Output of a DFT surrogate for materials that may not exist (not first-principles results)

With ML-DFT (r2SCAN), we obtain for Y2CO in I-42d (temperature: 300) an average LTC at room temperature excluding isotope scattering, from r2SCAN Boltzmann transport calculations of 10.3 W/(m·K).
Calculations on Sr4Ga6O12S in I-43m with ML-DFT (r2SCAN) yield an average LTC at room temperature excluding isotope scattering, from r2SCAN Boltzmann transport calculations of 1.34 W/(m·K).
With ML-DFT (r2SCAN), we obtain for CaScO(BO3) in Pnma (T = 300 K) a lattice thermal conductivity without isotope scattering of 3.9 W/(m·K).
Calculations on AgBTeSe in Cc with ML-r2SCAN+rVV10 yield an average LTC at room temperature excluding isotope scattering, from r2SCAN Boltzmann transport calculations of 0.97 W/(m·K).